A fitted model's guesses for real and hypothetical materials (not calculations)

a VNi2/O-terminated diamond(111) stack was studied in ML-r2SCAN with HSE06 band edges (remark: this method failed a lab check), where its E_c − E_F at the interface equals 3.26 eV.
The (10-10) surface of TmPd4B (P6/mmm) was studied in ML-DFT-r2SCAN, where its workfunction equals 4.31 eV.